Zr₄RhH₁₂ (Im-3m, cubic), (110)-oriented surface
functional: ML-DFT (r2SCAN)
surface energy: 1.00 J m⁻²

Zr₃Ta₂Ga₃ (P6₃/mcm, hexagonal), (10-11)-oriented surface
functional: ML-DFT (r2SCAN)
surface energy: 2.31 J m⁻²

Y3Ag3Sb4 (I-43d), Sb vacancy
functional: ML-r²SCAN with HSE06 band edges
remark: further charges may be stable
(+/0) defect level above the top of the valence band: 0.67 eV

Hf(0001)/BeO(10−10) interface
functional: ML-r²SCAN+rVV10 with HSE06 band edges
n-type Schottky barrier height: 4.65 eV

ML SnS contacted by Ti(0001)
functional: ML-r²SCAN+rVV10
work of separation without relaxation: 4.99 J m⁻²

CuAu(101)/rutile-structured SiO₂(110) interface
functional: ML-r²SCAN+rVV10 with HSE06 band edges
n-type Schottky barrier height: 3.51 eV

a-Si₃₆Pb₁₀Se₅₄
functional: ML-r²SCAN+rVV10
remark: a learned potential made the glass
mass density: 3.86 g/cm^3

La₂AuIn₃ (Pmm2, orthorhombic)
functional: ML-DFT (r2SCAN)
bulk resistivity at room temperature: 61 μΩ·cm

K3NaPt2O6 (C2/m)
functional: ML-DFT (r2SCAN)
optical dielectric constant: 4.59

La₂Fe₂Si₂N (C2/m, monoclinic), (201)-oriented surface
functional: ML-RPBE
E_ads of CO (RPBE): -1.51 eV

amorphous Al19Sr16Te52Se13
functional: ML-r²SCAN+rVV10
remark: a learned potential made the glass
mass density: 4.78 g/cm^3

Li₂₀NbV₃O₂₀ (C2, monoclinic)
functional: ML-DFT (r2SCAN)
bulk modulus K: 81 GPa